ML estimates:

compound; space group; system; method; remark; result
I-42m Cu2WS4(001) on Cmc21 Si2Sb2O(110); -; -; ML-r2SCAN+rVV10; this method failed a lab check; interfacial work of separation 0.3 J/m²
orthorhombic NaMnAsS₄; Ama2; (110)-oriented surface, from the bulk band edges; ML-r2SCAN; -; ionization energy 5.7 eV
tetragonal barium palladium tin antimonide BaPd₂SnSb; P4/nmm; -; ML-r2SCAN; -; plasma energy 4.4 eV
LaH2 on GaN(10-10); -; -; ML-r2SCAN; -; areal energy density of the interface 0.4 J/m²
monoclinic Ta₅Si₂Sn₅S₁₀; C2/m; -; ML-r2SCAN; -; plasma energy 3.2 eV
Cu2ZnSiSe4; Pmn21; Cu on Zn's site; ML-r2SCAN with HSE06 band edges; further charges may be stable; charge-state transition level (0/-) referenced to the VBM 0.1 eV
glassy Te-Ge-Nb-La-O (cation ratio Te:Ge:Nb:La = 68:19:8:5); -; -; ML-r2SCAN; a learned potential made the glass; static dielectric constant 19
hexagonal scandium nickel aluminum sulfide Sc₃NiAlS₇; P6₃; (112̄0)-oriented surface, from the bulk band edges; ML-HSE06; -; ionization energy 5.9 eV
monoclinic intermetallic Bi₃Cu₄Zn; C2/m; -; ML-r2SCAN; -; shear modulus μ 20 GPa
cubic indium hafnium oxide In₂Hf₂O₇; Fd3̄m; -; ML-r2SCAN; -; effective mass of a hole (m*h) 2.1 m_e
trigonal titanium ruthenium phosphide TiRu₂P₃; P3̄m1; -; ML-PBEsol; -; room-temperature resistivity 52 μΩ·cm
trigonal MnSb₄Te₇; P3̄m1; (101̄3)-oriented surface; an ML model of the study of adsorption in HSE06 (starting from r2SCAN's structures); -; adsorption energy E_ads of H at the HSE06 level 0.5 eV
Fm-3m Ag(110) on P63/mmc WSe2(0001); -; -; ML-r2SCAN+rVV10 with HSE06 band edges; this method failed a lab check; Schottky barrier height for electrons 0.4 eV
rhombohedral KBiTeSe; R3m; -; ML-r2SCAN+rVV10; -; effective mass of a hole (m*h) 1.3 m_e
ZrBe2V6Co3Pt9; Cmmm; -; ML-PBEsol + SOC; -; room-temperature resistivity 42 μΩ·cm
TiAl(101) on a MgB₂(101̄1) substrate; -; -; ML-r2SCAN+rVV10; this method failed a lab check; interfacial work of separation 3.0 J/m²
Y5C4; Cmce; (010) surface; an ML model of the study of adsorption in HSE06 (starting from r2SCAN's structures); -; adsorption energy E_ads of O at the HSE06 level -2.8 eV
Cd4SiPdO8; Fd-3m; -; ML-r2SCAN+rVV10; -; effective mass of electrons 0.6 m_e
glassy germanium-arsenic-antimony-phosphorus (31 at.% Ge, 5 at.% As, 31 at.% Sb and 33 at.% P); -; -; ML-r2SCAN+rVV10; a learned potential made the glass; Young's modulus (Y) 45 GPa
orthorhombic holmium oxyorthosilicate (Ho₂SiO₅); Cmc2₁; bismuth at the silicon position (Bi(Si)); an ML model of the study of a defect (r2SCAN, against HSE06's band edges); further charges may be stable; defect formation energy for a midgap Fermi level, minimized over the allowed atomic chemical potentials 1.7 eV
orthorhombic cesium silver hafnium selenide Cs₂Ag₂HfSe₄; C222; -; ML-r2SCAN+rVV10; -; predicted Eg 2.2 eV
hexagonal calcium arsenide Ca₅As₃; P6₃/mcm; arsenic hopping between interstitial positions, path: the easiest; ML-r2SCAN+rVV10 on a learned potential's paths; -; activation barrier for hopping 0.7 eV
amorphous Al44Si33Y23 oxide; -; -; ML-r2SCAN; a learned potential made the glass; static dielectric constant 9
amorphous Ge32As14Te33Se21; -; -; ML-r2SCAN+D3; a learned potential made the glass; predicted energy gap excluding band tails 1.1 eV
interface of Hg₀.₅₆₂₅Zn₀.₄₃₇₅S with AlAs₀.₆₂₅P₀.₃₇₅ on GaP(001); -; -; ML-HSE06 + SOC; this method failed a lab check; band offset CBM(second layer) − CBM(first layer) 0.7 eV
Yb on O-terminated diamond(111); -; -; ML-r2SCAN with HSE06 band edges; this method failed a lab check; Schottky barrier height for electrons 4.3 eV
tetragonal ordered Ba₀.₅Sr₀.₅LaMgAsO₆; P4₂/nnm; -; ML-r2SCAN; -; predicted Eg 3.7 eV
single-layer GeS in contact with Mo(100); -; -; ML-r2SCAN+rVV10; -; work of separation without relaxation 5.1 J/m²
Ti(0001) on La-ended La2SiO5(010) (X1 oxyorthosilicate structure); -; -; ML-r2SCAN+rVV10 with HSE06 band edges; -; Schottky barrier height for electrons 1.5 eV
Ag; Fm-3m; dilute Si solute; ML-r2SCAN; -; E_sol relative to the pure solute element 0.9 eV
interface of ZnS₀.₆₂₅Te₀.₃₇₅ with Zn₀.₈₁₂₅Mg₀.₁₈₇₅Se on AlAs₀.₅P₀.₅(001); -; -; ML-HSE06 + SOC; this method failed a lab check; band offset VBM(first layer) − VBM(second layer) 0.6 eV
cubic ZrN(100)/rhombohedral FeBO₃(101̄4); -; -; ML-r2SCAN+rVV10 with HSE06 band edges; this method failed a lab check; Schottky barrier height for electrons 1.1 eV